A fitted model's guesses for materials that may not exist.

compound	space group	theory	remark	top zone-centre optical mode [cm⁻¹]
CuVMoO8Te	P2_1/c, No. 14	ML-r2SCAN0	without LO-TO splitting	1017
AlPaLi3K3F14	I4/mmm, No. 139	ML-r2SCAN	without LO-TO splitting	671
GaInHgSe2S2	P-4, No. 81	ML-r2SCAN	without LO-TO splitting	324
Hf2TeSe6	C2/m, No. 12	ML-r2SCAN+rVV10	without LO-TO splitting	226
ScLa3Ba3Se2S7	C2/c, No. 15	ML-r2SCAN+rVV10	without LO-TO splitting	313
AlTe2Se	P2_1/m, No. 11	ML-r2SCAN+rVV10	without LO-TO splitting	363
NbS8Si2	Cmce, No. 64	ML-r2SCAN+rVV10	without LO-TO splitting	623
C2F8Co2O8P2	P2_1/c, No. 14	ML-r2SCAN+rVV10	without LO-TO splitting	1618